interface between crystalline TiWC2 and a-HfO2, with 4.5 interfacial O atoms per nm² by ML-DFT (r2SCAN) (remark: a learned potential made the glass; this method failed a lab check) → WF_eff 4.00 eV
interface between GaY and a-ZrO2 by ML-DFT (r2SCAN) (remark: a learned potential made the glass; this method failed a lab check) → WF_eff 3.57 eV
interface between PtW and a-HfSiO4 by ML-DFT (r2SCAN) (remark: a learned potential made the glass; this method failed a lab check) → WF_eff 4.77 eV
interface between MnW and a-Al2O3, with 7 interfacial O atoms per nm² by ML-DFT (r2SCAN) (remark: a learned potential made the glass; this method failed a lab check) → WF_eff 5.00 eV
interface between Co3Ga and a-Al2O3 by ML-DFT (r2SCAN) (remark: a learned potential made the glass; this method failed a lab check) → WF_eff 4.25 eV
interface between crystalline Hf3Al and a-HfO2, with 2 interfacial O atoms per nm² by ML-DFT (r2SCAN) (remark: a learned potential made the glass; this method failed a lab check) → WF_eff 3.58 eV
interface between crystalline Cu and a-ZrO2, with 2 interfacial O atoms per nm² by ML-DFT (r2SCAN) (remark: a learned potential made the glass; this method failed a lab check) → WF_eff 4.78 eV
MnSi on amorphous Al2O3 by ML-DFT (r2SCAN) (remark: a learned potential made the glass; this method failed a lab check) → WF_eff 4.30 eV
interface between MoRe and a-Al2O3, with 7 interfacial O atoms per nm² by ML-DFT (r2SCAN) (remark: a learned potential made the glass; this method failed a lab check) → WF_eff 5.07 eV
interface between Os3Al and a-HfSiO4 by ML-DFT (r2SCAN) (remark: a learned potential made the glass; this method failed a lab check) → WF_eff 4.40 eV
interface between crystalline Re and a-HfO2, with 4.5 interfacial O atoms per nm² by ML-DFT (r2SCAN) (remark: a learned potential made the glass; this method failed a lab check) → WF_eff 4.57 eV
interface between SrV and a-HfO2 by ML-DFT (r2SCAN) (remark: a learned potential made the glass; this method failed a lab check) → WF_eff 3.26 eV
interface between largely disordered AgPb and a-HfO2 by ML-DFT (r2SCAN) (remark: a learned potential made the glass; this method failed a lab check) → WF_eff 4.08 eV
interface between crystalline Ta3Lu and a-Al2O3, with 7 interfacial O atoms per nm² by ML-DFT (r2SCAN) (remark: a learned potential made the glass; this method failed a lab check) → WF_eff 3.45 eV
interface between Fe3Lu and a-ZrO2 by ML-DFT (r2SCAN) (remark: a learned potential made the glass; this method failed a lab check) → WF_eff 3.72 eV
interface between crystalline NbIr and a-ZrO2, with 2 interfacial O atoms per nm² by ML-DFT (r2SCAN) (remark: a learned potential made the glass; this method failed a lab check) → WF_eff 4.14 eV
interface between CoV and a-SiO2 by ML-DFT (r2SCAN) (remark: a learned potential made the glass; this method failed a lab check) → WF_eff 4.04 eV
crystalline HfYN2 on amorphous ZrO2 with 7 O/nm² between them by ML-DFT (r2SCAN) (remark: a learned potential made the glass; this method failed a lab check) → WF_eff 3.64 eV
interface between crystalline Ba3HfC4 and a-HfSiO4, with 2 interfacial O atoms per nm² by ML-DFT (r2SCAN) (remark: a learned potential made the glass; this method failed a lab check) → WF_eff 3.65 eV
interface between crystalline Au3Ta and a-SiO2 by ML-DFT (r2SCAN) (remark: a learned potential made the glass; this method failed a lab check) → WF_eff 4.57 eV
interface between crystalline Hf3TaC4 and a-ZrO2, with 4.5 interfacial O atoms per nm² by ML-DFT (r2SCAN) (remark: a learned potential made the glass; this method failed a lab check) → WF_eff 3.50 eV
interface between Ba3Ag and a-SiO2 by ML-DFT (r2SCAN) (remark: a learned potential made the glass; this method failed a lab check) → WF_eff 2.82 eV
AlPb on amorphous HfO2 by ML-DFT (r2SCAN) (remark: a learned potential made the glass; this method failed a lab check) → WF_eff 3.61 eV
interface between Mo3Tl and a-ZrO2 by ML-DFT (r2SCAN) (remark: a learned potential made the glass; this method failed a lab check) → WF_eff 4.08 eV